melt-quenched amorphous Ti0.74Nb0.26O2.13
functional: ML-r²SCAN with HSE06's shift
remark: a learned potential made the glass; this method failed a lab check
predicted Tauc gap: 4.03 eV

(111) orthorhombic MgCrB4 surface [Pbam]
functional: an ML model of the study of adsorption in HSE06 (starting from r²SCAN+rVV10's structures)
adsorption energy of H by HSE06: -1.24 eV

Mo with Sb in solid solution (750 K)
functional: ML-r2SCAN
free energy of segregation to grain boundaries: -1.10 eV

rhombohedral CsBe2ScAl6V2O18 [R-3m]
functional: ML-r2SCAN
static permittivity: 7.7

CsTlVS3 [P-1], (1-10) surface
functional: ML-r²SCAN+rVV10
ionization potential: 4.07 eV

(101) monoclinic CaMnBeP2 surface [P2_1/m], from the bulk band edges
functional: ML-HSE06
ionization potential: 4.13 eV

melt-quenched amorphous Sb0.68Se0.2Ge0.06Ag0.06
functional: ML-r²SCAN+rVV10
remark: a learned potential made the glass
density: 6.07 g/cm³

trigonal Au2GaInO4 [P-3m1]
functional: ML-r2SCAN
mean lattice thermal conductivity with one isotope of each element at 300 K by the Boltzmann equation in r2SCAN: 14.8 W/(m K)

hexagonal LaPt2In [P6_3/mmc]
functional: ML-r2SCAN
resistivity at 300 K: 23.6 μΩ cm

monoclinic KCeEuSiO5 [P2_1/c], interstitial europium diffusion, ion charge: 2, path: the easiest
functional: ML-r²SCAN+U on a learned potential's paths
migration barrier: 1.64 eV

CuZn(110)/W2C(101) interface
functional: ML-r²SCAN+rVV10
remark: this method failed a lab check
work of separation: 3.18 J/m²

LuVO4 [I41/amd], F on O's site
functional: ML-HSE06
remark: further charges may be stable
transition level above valence band (+1/0): 3.14 eV

monoclinic SrPbLa2Ga2Se8 [P2_1]
functional: ML-r2SCAN
bulk modulus: 42.4 GPa

melt-quenched amorphous silicon aluminum lanthanum oxynitride (Si0.71Al0.23La0.06O1.443N0.275)
functional: ML-r2SCAN
remark: a learned potential made the glass
formation energy: -2.66 eV/atom

Hf3AlO [Cmcm], (001) surface
functional: ML-r²SCAN+rVV10
surface energy: 2.20 J/m²

(001) monoclinic Ca3PbTi4O12 surface [Pm], from the bulk band edges
functional: ML-HSE06
ionization potential: 5.89 eV